# Machine-learning estimates (not first-principles results)

When C2H6FCuSe (P21/c) is calculated with ML-r2SCAN+rVV10, the predicted E_g^dir is 2.80 eV.
We ran ML-hybrid DFT (HSE06) on Mn4Sr3CaO12 (P-6m2) and found that its predicted E_g^dir is 3.26 eV.
When Sn2InRbN4 (I-42m) is calculated with ML-hybrid DFT (HSE06), the predicted E_g^dir is 1.49 eV.
When CaZnWO6 (P42nm) is calculated with ML-r2SCAN+U, the predicted E_g^dir is 1.80 eV.
We ran ML-r2SCAN+rVV10 on BiLaO2Br2 (P4mm) and found that its predicted E_g^dir is 2.95 eV.
When Ge13Li17Cl2NO (P21) is calculated with ML-r2SCAN+rVV10, the predicted E_g^dir is 0.77 eV.
We ran ML-r2SCAN+rVV10 on Cs4Te3S3 (P21) and found that its predicted E_g^dir is 1.24 eV.
When TeP3WN9O3 (P4/mbm) is calculated with ML-DFT (r2SCAN), the predicted E_g^dir is 1.05 eV.
When KSnPS4 (P21) is calculated with ML-hybrid DFT (HSE06), the predicted E_g^dir is 2.71 eV.
We ran ML-r2SCAN+U on BaSrFeB2O6 (P-1) and found that its predicted E_g^dir is 3.09 eV.
When NaP3O8 (C2/m) is calculated with ML-DFT (r2SCAN), the predicted E_g^dir is 6.12 eV.
When GaLaB2O6 (C2/c) is calculated with ML-r2SCAN+U, the predicted E_g^dir is 5.14 eV.